Compound, Functional, Remark, Work of separation [J/m²]
"DyH2(111) on a MoP2(010) substrate, fit 2", ML-r2SCAN+rVV10, this method failed a lab check, 1.78
Pm-3m LaSn3(110) on Pna21 CdP2(100), ML-r2SCAN+rVV10, this method failed a lab check, 0.93
I4/m Nb5Se4(110) on Pnma LaGaO3(001), ML-r2SCAN+rVV10, this method failed a lab check, 1.04
"ZrRh3(100) on a K2S3(010) substrate, fit 2", ML-r2SCAN+rVV10, this method failed a lab check, 2.83
FeGa3(001) on a Pd2B(010) substrate, ML-r2SCAN+rVV10, this method failed a lab check, 2.82
BaS(100) on a rhombohedral MoS2(0001) substrate, ML-r2SCAN+rVV10, this method failed a lab check, 0.37
YF3(010) on a Ca2PI(10-14) substrate, ML-r2SCAN+rVV10, this method failed a lab check, 0.54
ThCu2P2(10-11) on a Cu3VSe4(100) substrate, ML-r2SCAN+rVV10, this method failed a lab check, 1.02
HfN(100) on a K2O(111) substrate, ML-r2SCAN+rVV10, this method failed a lab check, 0.34
BeSe(110) on a BeS(110) substrate, ML-r2SCAN+rVV10, this method failed a lab check, 0.50
F-43m InP(110) on I-4 ZnIn2Te4(100), ML-r2SCAN+rVV10, this method failed a lab check, 0.45
Ag(100) on a CaMg2Sb2(0001) substrate, ML-r2SCAN+rVV10, this method failed a lab check, 1.20
Te(10-10) on a SiC2N4(100) substrate, ML-r2SCAN+rVV10, this method failed a lab check, 0.50
"Fm-3m BaTe(100) on P213 FeSi(100), fit 3", ML-r2SCAN+rVV10, this method failed a lab check, 1.20
Au(110) on a Ba2ZnSb2(011) substrate, ML-r2SCAN+rVV10, this method failed a lab check, 1.58
"Fd-3m HfMo2(100) on Pmmn RuB2(001), fit 2", ML-r2SCAN+rVV10, this method failed a lab check, 5.29
VN(100) on a NbIr3(110) substrate, ML-r2SCAN+rVV10, this method failed a lab check, 3.20
Cmce Ga(111) on P4mm BaTiO3(210), ML-r2SCAN+rVV10, this method failed a lab check, 1.16
"PdCoO2(0001) on a cubic ZnS(111)B substrate, fit 4", ML-r2SCAN+rVV10, this method failed a lab check, 2.69
Cu3Sn(001) on a Ge(100) substrate, ML-r2SCAN+rVV10, this method failed a lab check, 1.58
Li(110) on a PtGe2(010) substrate, ML-r2SCAN+rVV10, this method failed a lab check, 2.26
RbNdO2(0001) on an Al4CO4(010) substrate, ML-r2SCAN+rVV10, this method failed a lab check, 0.28
Tc(0001) on a MgO(100) substrate, ML-r2SCAN+rVV10, this method failed a lab check, 0.93
P63/mmc Ti(10-11) on Fm-3m SnF3(100), ML-r2SCAN+rVV10, this method failed a lab check, 4.03